| Formula | Theory | Remark | Result |
|---|---|---|---|
| amorphous Ga–As–Te (33 at.% Ga, 20 at.% As and 47 at.% Te) | ML-r2SCAN+D3 | a learned potential made the glass | predicted gap without tail states 1.29 eV |
| amorphous Si–S (32 at.% Si and 68 at.% S) | ML-HSE06 | a learned potential made the glass | predicted gap without tail states 3.86 eV |
| amorphous Si-Sc-O-N (cation ratio Si:Sc = 86:14, N/(N+O) = 0.08) | ML-HSE06 | a learned potential made the glass | predicted gap with tail states 5.00 eV |
| amorphous Mg48Si45Ti7 oxynitride with 22% N | ML-r2SCAN | a learned potential made the glass | predicted gap with tail states 2.74 eV |
| amorphous Al56Si25Y19 oxide | ML-r2SCAN | a learned potential made the glass | predicted gap with tail states 4.43 eV |
| amorphous Al43Mg42Si10Ta5 oxide | ML-r2SCAN | a learned potential made the glass | predicted gap with tail states 3.99 eV |
| amorphous Si54Y27Ta19 oxide | ML-HSE06 | a learned potential made the glass | predicted gap with tail states 5.28 eV |
| amorphous Si79Ta21 oxide | ML-r2SCAN | a learned potential made the glass | predicted gap with tail states 4.32 eV |
| amorphous Si84Mg12Y4 oxide | ML-HSE06 | a learned potential made the glass | predicted gap with tail states 5.83 eV |
| amorphous silicon titanium oxide (Ti/(Si+Ti) = 0.44) | ML-r2SCAN | a learned potential made the glass | predicted gap with tail states 3.27 eV |
| amorphous As51Ta49 oxynitride with 11% N | ML-HSE06 | a learned potential made the glass | predicted gap with tail states 3.76 eV |
| amorphous Sb18Ge9Se50S23 | ML-r2SCAN+D3 | a learned potential made the glass | predicted gap without tail states 1.49 eV |